Estimates for ideal, clean interfaces

We ran estimated r2SCAN+rVV10 on Pt(001) bonded to rock salt-structured NbN(110) (remark: this method has passed no lab check, and failed one on pairs that react) and found that its work of separation is 4.03 J m⁻².
When Pt(100) (Fm-3m) on WB(001) (I4_1/amd) is calculated with estimated r2SCAN+rVV10, the work of separation is 4.8 J m⁻².
We ran estimated r2SCAN+rVV10 on WN(10-10) (P-6m2) on VB(010) (Cmcm) and found that its work of separation is 5.23 J m⁻².
We ran estimated r2SCAN+rVV10 on Cu3NbS4(100) (P-43m) on CuBSe2(101) (I-42d) and found that its work of separation is 0.78 J m⁻².